Machine-learning estimates, not calculations

Q: What does ML-r²SCAN+rVV10 give for a film of Hf5Al3N (0001) [P63/mcm] on Ta (100) [Im-3m]?
A: The W_sep is 4.2 J m-2.

Q: What does ML-r²SCAN+rVV10 give for Sr (111)/TiSi (110) (remark: this method has passed no lab check, and failed one on pairs that react)?
A: The W_sep is 1.7 J m-2.

Task: estimate the ML-r²SCAN+rVV10 result for a film of Al (111) [Fm-3m] on HfS2 (0001) [P-3m1] (remark: this method failed a lab check: work of separation).
Answer: W_sep 0.5 J m-2

Q: What does ML-r²SCAN+rVV10 give for a film of TbHg (110) [Pm-3m] on HgCdTe2 (100) [P-4m2] [zincblende (110)] (remark: this method failed a lab check: work of separation)?
A: The W_sep is 1.6 J m-2.

Q: What does ML-r²SCAN+rVV10 give for P3221 SiO2(01-11) on P42/mnm MnF2(100)?
A: The W_sep is 0.9 J m-2.

Q: What does ML-r²SCAN+rVV10 give for a film of NiSb2 (010) [Pnnm] on Ag2BaS2 (0001) [P-3m1] (remark: this method failed a lab check: work of separation)?
A: The W_sep is 0.7 J m-2.

Task: estimate the ML-r²SCAN+rVV10 result for a film of Ca (100) [Fm-3m] on CaMoO4 (001) [I41/a] (remark: this method failed a lab check: work of separation).
Answer: W_sep 1.5 J m-2

Q: What does ML-r²SCAN+rVV10 give for a film of LaMg3 (111) [Fm-3m] on Pt2B (0001) [P63/mmc]?
A: The W_sep is 3.4 J m-2.